Estimated by a model fitted to DFT

{"compound": "α-beryllium monoxide", "system": "hafnium–fluorine complex (Hf_Be–F_i)", "method": "ML-predicted DFT-HSE06", "pair binding energy (Hf_Be′′ + F_i′′′ → (Hf_Be–F_i)′′′′′, > 0 is attractive) [eV]": 1.03}
{"compound": "β-trisilicon tetranitride", "system": "nitrogen–zinc complex (NSi–ZnSi)", "method": "ML-estimated DFT-HSE06", "pair binding energy (EF at the CBM, > 0 is attractive) [eV]": -2.66}
{"compound": "monoclinic zirconium(IV) oxide", "system": "carbon–chromium complex (C_O–Cr_i)", "method": "ML-estimated DFT-HSE06", "pair binding energy (C_O^• + Cr_i^• → (C_O–Cr_i)^••, > 0 is attractive) [eV]": 1.5}
{"compound": "rutile tin(IV) oxide", "space_group": "P4_2/mnm, No. 136", "system": "silicon–silicon complex (SiSn–SiSn)", "method": "surrogate DFT-HSE06", "pair binding energy (Si_Sn^• + Si_Sn^• → (Si_Sn–Si_Sn)^••, > 0 is attractive) [eV]": 0.52}
{"compound": "hafnium(IV) oxide", "space_group": "Pca2_1, No. 29", "system": "hafnium–indium complex (HfO–InHf)", "method": "ML-DFT-HSE06", "pair binding energy (Hf_O^•• + In_Hf′ → (Hf_O–In_Hf)^•, > 0 is attractive) [eV]": 1.3}
{"compound": "B1 magnesium monoxide", "system": "copper–nickel complex (Cu_i–Ni_i)", "method": "ML-DFT-HSE06", "pair binding energy (EF at the CBM, > 0 is attractive) [eV]": 0.74}
{"compound": "monoclinic gallium sesquioxide", "system": "tantalum–hydrogen complex (Ta_Ga–H_i)", "method": "surrogate DFT-HSE06", "pair binding energy (Ta_Ga^•• + H_i^• → (Ta_Ga–H_i)^•••, > 0 is attractive) [eV]": -0.69}
{"compound": "4H-carborundum", "space_group": "P6_3mc, No. 186", "system": "magnesium–platinum complex (MgSi–PtC)", "method": "estimated DFT-HSE06", "pair binding energy (neutral pair from neutral constituents, > 0 is attractive) [eV]": 3.72}
{"compound": "zincblende Si0.5Ge0.5", "space_group": "F-43m, No. 216", "system": "boron–sodium complex (B_Si–Na_i), ordered arrangement of the alloy atoms", "method": "surrogate DFT-HSE06", "pair binding energy (neutral pair from neutral constituents, > 0 is attractive) [eV]": 1.44}
{"compound": "ordered Hf0.5Zr0.5O2", "space_group": "Pc, No. 7", "system": "yttrium–vacancy complex (YZr–VHf), ordered arrangement of the alloy atoms", "method": "estimated DFT-HSE06", "pair binding energy (EF at the CBM, > 0 is attractive) [eV]": -0.4}
{"compound": "C", "space_group": "Fd-3m", "system": "S on C's site next to interstitial Na", "method": "ML-DFT-HSE06", "pair binding energy (neutral pair from neutral constituents, > 0 is attractive) [eV]": 2.63}
{"compound": "zincblende zinc monosulfide", "space_group": "F-43m, No. 216", "system": "sodium–copper complex (Na_Zn–Cu_i)", "method": "ML-DFT-HSE06", "pair binding energy (Na_Zn′ + Cu_i^• → (Na_Zn–Cu_i)^×, > 0 is attractive) [eV]": 0.77}
{"compound": "2H-moly disulfide", "system": "tantalum–titanium complex (TaMo–TiMo)", "method": "ML-estimated DFT-HSE06", "pair binding energy (neutral pair from neutral constituents, > 0 is attractive) [eV]": -0.04}
{"compound": "Si2N2O", "space_group": "Cmc21", "system": "Ca on Si's site next to Se on O's site", "method": "ML-predicted DFT-HSE06", "pair binding energy (Ca_Si^× + Se_O^• → (Ca_Si–Se_O)^•, > 0 is attractive) [eV]": 3.17}
{"compound": "α-Al2O3", "space_group": "R-3c", "system": "Sb on Al's site next to interstitial Be", "method": "surrogate DFT-HSE06", "pair binding energy (neutral pair from neutral constituents, > 0 is attractive) [eV]": 1.68}
{"compound": "2H-WSe2", "space_group": "P63/mmc", "system": "Al on W's site next to Li on W's site", "method": "estimated DFT-HSE06", "pair binding energy (Al_W′ + Li_W′ → (Al_W–Li_W)′′, > 0 is attractive) [eV]": 0.79}
{"compound": "hexagonal germanium(IV) oxide", "system": "boron–barium complex (BGe–BaGe)", "method": "surrogate DFT-HSE06", "pair binding energy (B_Ge^× + Ba_Ge^× → (B_Ge–Ba_Ge)^×, > 0 is attractive) [eV]": 2.24}
{"compound": "zinc-blende InP", "space_group": "F-43m", "system": "As on In's site next to Re on In's site", "method": "ML-DFT-HSE06", "pair binding energy (As_In^× + Re_In^• → (As_In–Re_In)^•, > 0 is attractive) [eV]": 0.29}
{"compound": "cuprite red copper oxide", "system": "iodine–scandium complex (IO–ScCu)", "method": "ML-predicted DFT-HSE06", "pair binding energy (I_O^• + Sc_Cu^•• → (I_O–Sc_Cu)^•••, > 0 is attractive) [eV]": -0.71}
{"compound": "wurtzite gallium mononitride", "space_group": "P6_3mc, No. 186", "system": "yttrium–carbon complex (Y_Ga–C_i)", "method": "ML-predicted DFT-HSE06", "pair binding energy (Y_Ga^× + C_i^• → (Y_Ga–C_i)^•, > 0 is attractive) [eV]": 0.31}
{"compound": "gallium(III) antimonide-I", "system": "sodium–zirconium complex (NaGa–ZrGa)", "method": "estimated DFT-HSE06", "pair binding energy (neutral pair from neutral constituents, > 0 is attractive) [eV]": 1.08}
{"compound": "tetragonal SrTiO3", "system": "K on Ti's site next to Na on Sr's site", "method": "estimated DFT-HSE06", "pair binding energy (K_Ti′ + Na_Sr′ → (K_Ti–Na_Sr)′′, > 0 is attractive) [eV]": 0.42}
{"compound": "diamond cubic Si", "space_group": "Fd-3m", "system": "Mg on Si's site next to interstitial Cl", "method": "surrogate DFT-HSE06", "pair binding energy (EF at midgap, > 0 is attractive) [eV]": 1.63}
{"compound": "zircon-type hafnium(IV) silicate", "system": "carbon–nitrogen complex (CSi–NO)", "method": "surrogate DFT-HSE06", "pair binding energy (C_Si^× + N_O^•• → (C_Si–N_O)^••, > 0 is attractive) [eV]": 2.52}